Calculated results with some random noise added

At the approximate HSE06 level, a nearest-neighbor pair of a V_O vacancy and substitutional aluminum on the zirconium sublattice in HfZrO4 in Pc (an ordered alloy) shows a binding energy at E_F = mid-gap of 1.19 eV.
At the approximate HSE06 level, the Hf_Al-La_Al complex in α-Al2O3 in R-3c shows a binding energy (attraction positive) for Hf_Al(0) + La_Al(0) → Hf_Al–La_Al(0) of 0.45 eV.
At the approximate HSE06 level, the As_C-Ge_C complex in C in Fd-3m shows a binding energy with pair and constituents neutral of -2.3 eV.
According to approximate HSE06, the V_Mg-V_Mg complex in MgO in Fm-3m (remark: v_Mg–v_Mg(-4) may not be converged) has a fixed-charge binding energy for v_Mg(-2) + v_Mg(-2) → v_Mg–v_Mg(-4) of -2.06 eV.
According to approximate HSE06, a single Cl atom replacing C immediately neighbouring the Al-on-Si substitution in 4H-SiC has a complex binding energy for total charge +1 of 1.82 eV.
According to approximate HSE06, a single Zn atom replacing Ga directly beside the Ga vacancy in zinc-blende GaAs in F-43m (remark: Zn_Ga–v_Ga can rearrange into a lower defect; v_Ga can rearrange into a lower defect) has a binding energy (attraction positive) for Zn_Ga(-1) + v_Ga(-1) → Zn_Ga–v_Ga(-2) of -0.18 eV.
According to approximate HSE06, Ti substituting for Hf and Sr on the Hf sublattice on neighbouring sites in monoclinic HfO2 (remark: the host may rearrange around Sr_Hf–Ti_Hf(0); the host may rearrange around Sr_Hf(0)) has a binding energy with pair and constituents neutral of 0.92 eV.
According to approximate HSE06, Zn in place of one Ga atom paired with a Be_i interstitial in hexagonal GaN has a binding energy (positive if they attract) (Fermi level at mid-gap) of 2.03 eV.
According to approximate HSE06, a Cu_i interstitial beside N substituting for O in quartz (SiO2) in P3221 has a fixed-charge binding energy (q = +1) of 1.54 eV.
At the approximate HSE06 level, the Si monovacancy next to P on the Si sublattice in silicon shows a binding energy, neutral complex from neutral partners of 1.94 eV.
At the approximate HSE06 level, a vacancy of Ga next to interstitial H in zinc-blende GaP (remark: v_Ga can rearrange into a lower defect) shows a complex binding energy, v_Ga(-2) + H_i(+1) → v_Ga–H_i(-1) of 2.75 eV.
According to approximate HSE06, B occupying one N site with the N vacancy as its nearest neighbour in bulk hexagonal BN (remark: B_N–v_N(-2) has rearranged away from the named sites) has a binding energy (positive if they attract) (B_N(-1) + v_N(-1) → B_N–v_N(-2)) of 0.99 eV.